Compound & Symmetry & Case & Method & Remark & E$_f$(q = +1, E$_F$ = E$_{VBM}$) [eV] \\
\hline
K$_2$SBr$_6$ & P4/mnc & H$_{i}$, in the growth that favours it most & ML-r²SCAN+rVV10 with HSE06 band edges & further charges may be stable & -0.12 \\
In2SbP & R3m & Mg on In's site, in the growth that favours it most & ML-r²SCAN+rVV10 with HSE06 band edges & further charges may be stable & 1.74 \\
Ca$_3$Al$_2$As$_4$ & C2/c & Sm$_{Ca}$, in the growth that favours it most & ML-r²SCAN with HSE06 band edges & further charges may be stable & -0.19 \\
AgCrS$_2$ & C2/c & S$_{Cr}$, in the growth that favours it most & ML-r²SCAN with HSE06 band edges & further charges may be stable & 1.73 \\
GeC & P3m1 & Ba$_{C}$, in the growth that favours it most & ML-r²SCAN with HSE06 band edges & further charges may be stable & 6.74 \\
Ag$_4$GeO$_4$ & P$\bar{1}$ & N$_{O}$, in the growth that favours it most & ML-r²SCAN with HSE06 band edges & further charges may be stable & 3.38 \\
ZrGeO4 & Cmmm & Ge on Zr's site, in the growth that favours it most & ML-r²SCAN with HSE06 band edges & further charges may be stable & -0.21 \\
NaGaSe$_2$ & I$\bar{4}$2d & N$_{Ga}$, in the growth that favours it most & ML-r²SCAN with HSE06 band edges & further charges may be stable & 2.55 \\